Estimates, from a fitted model

# ML-estimated band gap [electron volts]; ML-estimated highest phonon frequency [cm-1]; ML-estimated hardness H [gigapascals]; ML-estimated total thermal conductivity [W/m·K]
Hg₂NiSe₃: 0.62 230 0.92 0.70
TiCo₀.₇₆Ni₀.₂₄O₃: 2.2 731 7.4 3.03
TlDySe₂: 1.5 162 1.51 1.07
Cu₁.₃₄₄Ag₀.₅₇₆O₀.₉₆N₀.₁₂: 2.1 751 1.98 1.63
P21 SmH2NO5: 4.6 2958 1.72 1.28
Pb3Cl0.4Br1.6O2: 2.9 499 0.96 0.63
Cd4B11O20F: 5.5 1485 8.0 4.07
Ni(BiO₃)₂: 1.1 682 6.6 7.6
CsGeTe₃Ag: 0.73 243 1.23 0.351
CuSbSeO: 1.0 434 1.81 1.16
CrC₅ClO₅: 3.3 2026 3.11 4.22
trigonal Hg₀.₃Zn₀.₇S (P3₂21, trigonal): 2.4 354 1.94 1.41
RbTi₀.₄₄W₁.₅₆O₆: 3.3 1023 4.95 1.41
Cr0.99Bi0.01O3: 1.3 1039 2.75 4.56
Mn2Si5Ni2As4S8: 1.2 557 4.29 2.99
Ba3P2.7As0.3ClO10: 6.3 1152 3.10 1.65
tricalcium diarsenide: 1.6 243 2.71 2.84
C(SeO₄)₂: 4.9 1430 2.35 2.66
tetragonal Eu₂ZnSi₂S₆O (P-42₁m, tetragonal): 2.6 696 3.14 1.43
Bi2Te1.3S1.7: 0.28 217 0.94 0.92
hexagonal K₂.₄Na₀.₆Sb (P6₃/mmc, hexagonal): 1.1 182 0.83 1.00
Ca₃Te₂O: 3.2 372 2.57 2.49
Cu0.5GePb1.575Sn0.175S4: 1.5 424 1.63 0.55
La₀.₉₈Ce₀.₀₂I₃: 3.2 142 0.82 0.66